These calculated values have been blurred a little, so none is exact

Q: What does approximate HSE06 give for an O vacancy beside Sc on the Hf site in polar orthorhombic HfO2?
A: The ε(0/-1) above the valence band maximum is 4.42 eV.